{"formula": "Rh2Si on CdSe(000-1)", "xc": "ML-r²SCAN with HSE06 band edges", "remark": "this method failed a lab check", "electron Schottky barrier [eV]": 0.21}
{"formula": "BiNaO2", "sg": "R-3m", "xc": "ML-r²SCAN+rVV10", "compression modulus [GPa]": 77}
{"formula": "BaSnO3(110) (Pm-3m)/SrCO3(101) (Pnma) heterojunction", "xc": "ML-r²SCAN+rVV10 with HSE06 band edges", "VBO (film relative to the substrate) [eV]": 0.22}
{"formula": "amorphous Zr–Al–Si–Hf–O (12 at.% Zr, 10.9 at.% Al, 6.7 at.% Si, 5.6 at.% Hf and 64.9 at.% O)", "xc": "ML-r²SCAN with HSE06's shift", "remark": "a learned potential made the glass; this method failed a lab check", "estimated Tauc optical gap [eV]": 5.48}
{"formula": "IrGa on AlN(10-10)", "xc": "ML-DFT (r2SCAN)", "interfacial energy [J/m2]": 1.79}
{"formula": "Al3Ag4", "sg": "P-1", "xc": "ML-DFT (r2SCAN)", "G [GPa]": 35.5}
{"formula": "RhCoTi2Sb2", "sg": "Pm", "xc": "ML-DFT (r2SCAN)", "electron effective mass m* [mₑ]": 1.98}
{"formula": "In0.1875Ga0.8125As0.25Sb0.75/InAs interface, pseudomorphic on GaSb(001)", "xc": "ML-HSE06+SOC", "remark": "this method failed a lab check", "CBO (second layer relative to the first layer) [eV]": -0.55}
{"formula": "amorphous S43Ge35P22 oxide", "xc": "ML-r²SCAN+rVV10", "remark": "a learned potential made the glass", "Young modulus [GPa]": 49.7}
{"formula": "Na14Fe2O9", "sg": "P-3", "case": "(01-11) surface, from the bulk band edges", "xc": "ML-hybrid DFT (HSE06)", "IP [eV]": 2.72}
{"formula": "Cu2Rh9Nb", "sg": "P4/mmm", "case": "Cu–Nb antisite pair, charge: 0", "xc": "ML-DFT (r2SCAN)", "total energy change on exchanging the positions of two nearby atoms [eV]": -0.28}
{"formula": "Sc15Te2As4S3", "sg": "Fmmm", "case": "S migration by the interstitial mechanism, path: the easiest", "xc": "ML-r²SCAN on a learned potential's paths", "migration barrier [eV]": 1.76}